compound & theory & remark & result \\
\hline
TiAl(101) on ZnGa2O4(001) (spinel structure) & ML-r2SCAN+rVV10 with HSE06 band edges & - & n-type Schottky barrier 0.27 eV \\
film of orthorhombic Co₂Si(001) on tetragonal NbP(001), fit 3 & ML-r2SCAN+rVV10 & this method failed a lab check & W_sep 4.52 J/m² \\